Neural-network predictions for possibly hypothetical materials (not calculations)

the (10-17) Sr4CdO5 surface in R-3m, No. 166 was studied in ML-DFT-r2SCAN, where its ionization energy equals 3.82 eV.
the (1 1 0) MgMnWO6 surface in P4_2nm, No. 102 was studied in ML-DFT-r2SCAN, where its ionization energy equals 7.33 eV.
The (0 1 0) face of cadmium orthosilicate (Cd2SiO4) in Pnma, No. 62 was studied in ML-DFT-r2SCAN, where its ionization energy equals 6.44 eV.
Within ML-DFT-r2SCAN, the (1 0 0) Sr16CrGe15O48 surface in Fm-3m, No. 225 is found to have an ionization energy of 4.41 eV.
Within ML-DFT-r2SCAN, the (001) surface of Ca2Sn3Ta2S13 in P-1 is found to have an ionization energy of 6.65 eV.
Within ML-DFT-r2SCAN, the (1 0 1) face of strontium trisulfide (SrS3) in P-42_1m, No. 113 is found to have an ionization energy of 4.84 eV.
The (01-11) face of calcium metavanadate (CaV2O6) in P-3, No. 147 was studied in ML-r²SCAN+U, where its ionization energy equals 7.77 eV.
the (1 0 0) N2Cl3F13 surface in P-1, No. 2 was studied in ML-DFT-r2SCAN, where its ionization energy equals 8.78 eV.
The (10-12) surface of SrIn2ZrN4 in P-3m1 was studied in ML-DFT-r2SCAN, where its ionization energy equals 3.67 eV.
Within ML-r²SCAN+rVV10, the (1 0 0) Sr3Sn2O7 surface in I4/mmm, No. 139 is found to have an ionization energy of 4.54 eV.
Within ML-DFT-r2SCAN, the (-121) surface of C8H16Au2N8Pt in P-1 is found to have an ionization energy of 5.67 eV.
Within ML-r²SCAN+D4, the (1 1 0) Si3PCl surface in Pmn2_1, No. 31 is found to have an ionization energy of 5.42 eV.
Within ML-r²SCAN+rVV10, the (1 3 1) face of lithium chlorosulfonate (LiSO3Cl) in C2/m, No. 12 is found to have an ionization energy of 7.93 eV.
Within ML-DFT-r2SCAN, the (0 1 1) Hf2(CN2)N2 surface in Immm, No. 71 is found to have an ionization energy of 5.76 eV.
Within ML-r²SCAN+rVV10, the (2 3 0) Na3AgPdPtSe4 surface in Pmn2_1, No. 31 is found to have an ionization energy of 4.27 eV.
Within ML-DFT-r2SCAN, the (1 0 0) CdLa16Ge7Se32 surface in P-43m, No. 215 is found to have an ionization energy of 4.47 eV.